ML-DFT-r2SCAN gives HfIr2 [Fd-3m] a resistivity ρ at 300 K of 71 μΩ cm. ML-DFT-r2SCAN predicts that Mo in the Ni matrix (T = 500 K) has a segregation free energy at grain boundaries (ΔF$_{seg}$) of -0.3 eV. ML-r2SCAN on a learned potential's paths predicts that S vacancy (V$_{S}$) diffusion in TlTa$_{2}$S$_{4}$ [P2$_{1}$/m] (path: the easiest) has a diffusion energy barrier of 1.4 eV. ML-r2SCAN+rVV10 predicts that rhombohedral Bi$_{2}$Se$_{3}$(0001) on a cubic Cu(110) substrate (remark: this method failed a lab check) has a work of separation (WoS) of 1.3 J m-2. an ML model of the study of adsorption in HSE06+D4 (starting from r2SCAN+rVV10's structures) predicts that the (110) surface of Zn3SeS2 [Fdd2] has a HCOO adsorption energy (HSE06+D4) of 0.1 eV. ML-DFT-r2SCAN predicts that the a-SiO$_{2}$/a-HfO$_{2}$ interface with Sc–Ce oxide interlayer (cation ratio 75:25) (remark: a learned potential made the glass; this method failed a lab check; the HfO2 is largely crystalline) has a threshold-voltage change (ΔV$_{TH}$) of -0.30 V. ML-r2SCAN with HSE06 band edges predicts that the Mg$_{2}$La/SiGe(100) interface (remark: this method failed a lab check) has an n-type Schottky barrier height of 0.4 eV. ML-DFT-r2SCAN predicts that Y$_{3}$AgSiS$_{7}$ [P6$_{3}$] (at 300 K) has a lattice thermal conductivity κ$_{pure}$ of isotopically pure material of 1.8 W/m-K.